Learned estimates of DFT results for real and hypothetical materials (not calculations).

According to ML-r²SCAN+rVV10, Pm-3m CoGa(110) on P-3m1 ThCu2P2(0001) (remark: this method failed a lab check) has a work of separation of 1.72 J/m². According to ML-r2SCAN, the (100) facet of Hf1 Pd3 (Pm-3m) has a surface energy of 2.02 J/m². At the ML-r2SCAN level, one ruthenium and one gold atom with their lattice sites swapped in Au3 P3 Ru1 (P-1) (charge: 0) shows an energy to exchange two nearby atoms of 1.66 eV. According to ML-r2SCAN, Ce1 Sc1 Ti1 Y1 (P4/nmm) has a shear modulus of 27.6 GPa. At the ML-r²SCAN+rVV10 level, the (10-10) facet of As1 Cl6 Hg3 (P-31m) shows a surface energy of 0.19 J/m². According to ML-r²SCAN+rVV10, the (10-14) facet of Ge1 Sc2 Te1 (R-3m) has a work function of 4.28 eV. According to ML-r²SCAN+rVV10, Tl2BiSbTe4 (R-3m) has an electron effective mass of 0.135 electron masses. At the ML-r2SCAN level, the (101) facet of P6 Rh7 Sr2 (P-421m) shows a work function of 3.84 eV. According to ML-r²SCAN and r²SCAN+rVV10, TeS2 (R-3m) has a static dielectric constant of 126. At the ML-r²SCAN with HSE06's shift level, amorphous Ta60Zr27Se13 oxide (remark: a learned potential made the glass; this method failed a lab check) shows an estimated Tauc gap of 4.61 eV. At the ML model of the study of a defect (r²SCAN, against HSE06's band edges) level, interstitial Zn in Sn3GeO8 (Immm) (remark: further charges may be stable) shows a defect's formation energy in mid-gap, under the growth that favours it of -0.39 eV. According to ML-r²SCAN+rVV10 with HSE06 band edges, Nb(110) in contact with scheelite-structured PbWO4(101) has an electron barrier of 1.25 eV. According to ML-r2SCAN, the (103) facet of B3 Pd5 (I4/mcm) has a work function of 4.85 eV. At the ML-r2SCAN level, BaIrZn2Sn (P4/mmm) shows a plasma frequency of 3.28 eV. According to ML-r2SCAN, the (110) facet of Al1 Lu1 N2 (Pna21) has a surface energy of 1.80 J/m². According to ML-r²SCAN and r²SCAN+rVV10, As6 Ga2 In4 Sr3 (P21/m) has a static dielectric constant of 20.8. At the ML-r²SCAN+rVV10 level, amorphous Te oxynitride with 59% N (remark: a learned potential made the glass) shows a Young's modulus of 37.3 GPa. According to ML-r2SCAN, NiTi2N3 (P21/m) has an estimated band gap of 0.00 eV. According to ML-r²SCAN+rVV10, an YSi2(11-20) [P6/mmm]/TiC(100) [Fm-3m] junction (remark: this method failed a lab check) has a work of separation of 1.80 J/m². According to ML-RPBE, the (001) facet of C16 Mn16 Ti1 W3 (I4/m) has an adsorption energy of O by RPBE of 0.06 eV. According to ML-r2SCAN, zirconium aluminum yttrium oxynitride glass (Al/(Zr+Al+Y) = 0.23, Y/(Zr+Al+Y) = 0.19, N/(N+O) = 0.25) (remark: a learned potential made the glass) has a static dielectric constant of 21.5. According to ML-r²SCAN+U, Pb4Ti3SeO13 (R3m) has an estimated band gap of 2.00 eV. According to ML-r²SCAN+rVV10, quasi-harmonic to first order, Bi3 Sc1 Se6 (P21/m) has a mean linear thermal expansion at 300 K by r2SCAN of 14.2 10⁻⁶/K. According to ML-r²SCAN+rVV10 with HSE06 band edges, Mg replacing In in indium arsenide (P63mc) (growth conditions giving the lowest defect formation energy) (remark: further charges may be stable) has a formation energy with Fermi level in mid gap of 0.51 eV. At the ML-HSE06 level, O replacing Sb in Ga1 Ni2 Sb1 Ti2 (I-42d) (remark: further charges may be stable) shows a transition level above valence band (+1/0) of 0.27 eV. At the ML-r²SCAN with HSE06 band edges level, the Dy self-interstitial in dysprosium vanadate (P21/c) (growth conditions giving the lowest defect formation energy) (remark: further charges may be stable) shows a formation energy with Fermi level in mid gap of 1.42 eV. At the ML-PBEsol level, the (10-10) surface of Sr5RuSb3 (P63/mcm) shows a surface energy of 0.55 J/m². According to ML-r²SCAN+rVV10, the (11-1) facet of Ca1 Hg3 Mg8 S12 (P1) (from the bulk band edges) has an ionization energy of 6.35 eV. At the ML-PBEsol + SOC level, Dy1 Li7 Mg1 Ni7 Sn8 (P1) shows a phonon-limited resistivity at 300 K of 24.8 μΩ cm. At the ML-r²SCAN+rVV10, without spin-orbit coupling, averaged at 300 K, over all directions level, Pb8 S11 (C2) shows a mean hole mass of 1.22 mₑ. According to ML-r2SCAN, NbCa deposited on amorphous ZrO2 (remark: a learned potential made the glass; this method failed a lab check) has an effective work function of 3.54 eV. According to ML-r²SCAN+rVV10, Al1 Cd1 Sb1 Te1 (R3m) has a mean lattice thermal conductivity with one isotope of each element at 300 K by the Boltzmann equation in r2SCAN of 8.3 W/(m K).